Formula & Symmetry & Method & Remark & Result \\
\hline
zirconium tellurium oxide glass (Zr0.76Te0.24O2) & - & ML-r2SCAN+rVV10 & a learned potential made the glass & formation energy per atom -3.0 eV atom⁻¹ \\
MgZrPb & P4/nmm & ML-r2SCAN+rVV10, quasi-harmonic to first order & - & mean linear thermal expansion coefficient at 300 K from r2SCAN 13 ×10⁻⁶ K⁻¹ \\